* YScZnSn₂ (P4mm): ML-DFT (r2SCAN) lowest principal unscreened plasma frequency 2.8 eV
* Ti₂NbGe (Ibam): ML-DFT (r2SCAN) lowest principal unscreened plasma frequency 2.7 eV
* ZrRh₅Al (P4/mmm): ML-DFT (r2SCAN) lowest principal unscreened plasma frequency 4.5 eV
* VMoPt₂ (P4/mmm): ML-DFT (r2SCAN) lowest principal unscreened plasma frequency 4.9 eV
* CoSb₂ (C2/m): ML-DFT (r2SCAN) lowest principal unscreened plasma frequency 1.9 eV
* Zr₆AlCu₉Sn₂ (R-3m): ML-DFT (r2SCAN) lowest principal unscreened plasma frequency 2.6 eV
* Cu₃Zn₂Pt₃ (C2/m): ML-DFT (r2SCAN) lowest principal unscreened plasma frequency 5.5 eV
* Sc₄Ga₅Al (P4/m): ML-DFT (r2SCAN) lowest principal unscreened plasma frequency 3.4 eV
* TaNiPt₂ (P4/mmm): ML-DFT (r2SCAN) lowest principal unscreened plasma frequency 3.8 eV
* AlMg (P4/nmm): ML-DFT (r2SCAN) lowest principal unscreened plasma frequency 7.6 eV
* Ba₂Pd₃ZnAl₄ (P-4m2): ML-DFT (r2SCAN) lowest principal unscreened plasma frequency 3.0 eV
* TaRu₂ (I4/mmm): ML-DFT (r2SCAN) lowest principal unscreened plasma frequency 5.0 eV
* SrZnIn₄ (Cmcm): ML-DFT (r2SCAN) lowest principal unscreened plasma frequency 4.5 eV
* SrYSc2Pt2Rh2 (C2/m): ML-DFT (r2SCAN) lowest principal unscreened plasma frequency 3.0 eV
* MgNiCu₄ (I4/mcm): ML-DFT (r2SCAN) lowest principal unscreened plasma frequency 5.5 eV
* MgCuSb2 (Fmmm): ML-DFT (r2SCAN) lowest principal unscreened plasma frequency 4.2 eV